Rough figures, taken from calculations and perturbed at random

formula & symmetry & system & method & remark & result \\
\hline
silicon & - & nearest-neighbour configuration of an extra Li atom between lattice sites and one O atom in an interstitial position & approximate HSE06 & - & binding energy (positive if they attract) (Fermi level at the conduction band's bottom) 0.32 eV \\
α-quartz SiO2 & P3221 & nearest-neighbor pair of carbon on the oxygen site and boron at a silicon site & approximate HSE06 & - & fixed-charge binding energy for B_Si(0) + C_O(0) → B_Si–C_O(0) 3.68 eV \\
wurtzite GaN & - & substitutional Mn on the Ga site next to the Li-on-Ga substitution & approximate HSE06 & - & binding energy of the -3 complex -0.99 eV \\
polar orthorhombic HfO2 & - & Si on Hf's site next to Sr on Hf's site & approximate HSE06 & - & fixed-charge binding energy (q = -2) 1.02 eV \\
quartz-type GeO2 & - & 1NN complex of a single F atom replacing O with a single Ge vacancy & approximate HSE06 & F_O–v_Ge can rearrange into a lower defect; v_Ge can rearrange into a lower defect & binding energy with pair and constituents neutral 4.45 eV \\
beta-Si3N4 & - & C on N's site next to Ge on Si's site & approximate HSE06 & - & defect-pair binding energy for C_N(-1) + Ge_Si(0) → C_N–Ge_Si(-1) 0.02 eV \\
baddeleyite (ZrO2) & - & Ge on Zr's site next to Y on Zr's site & approximate HSE06 & - & energy released by the reaction Ge_Zr(+1) + Y_Zr(-1) → Ge_Zr–Y_Zr(0) 0.67 eV \\
α-Al2O3 & - & H atom at an interstitial site beside a H atom at an interstitial site & approximate HSE06 & - & energy lowering upon pairing, H_i(+1) + H_i(+1) → H_i–H_i(+2) 0.39 eV \\
wurtzite AlN & - & Zn on Al's site next to a vacancy of Al & approximate HSE06 & Zn_Al–v_Al can rearrange into a lower defect; v_Al can rearrange into a lower defect & reaction energy gain for Zn_Al(-1) + v_Al(-2) → Zn_Al–v_Al(-3) -0.99 eV \\
HfZrO4 & Pc & nearest-neighbor pair of N on the O site and Al substituting for Zr, an ordered alloy & approximate HSE06 & the host may rearrange around Al_Zr–N_O(+4); the host may rearrange around N_O(+5); N_O(+5) may not be converged & binding energy associated with Al_Zr(-1) + N_O(+5) → Al_Zr–N_O(+4) 2.66 eV \\
zircon (ZrSiO4) & - & N on the O sublattice with one Y atom in place of a host Zr atom as its nearest neighbour & approximate HSE06 & - & binding energy (positive if they attract) (N_O(0) + Y_Zr(-1) → N_O–Y_Zr(-1)) -0.2 eV \\
cubic Y2O3 & - & Al replacing an Y atom next to N replacing an O atom & approximate HSE06 & - & binding energy (positive if they attract) (Al_Y(0) + N_O(+3) → Al_Y–N_O(+3)) 2.37 eV \\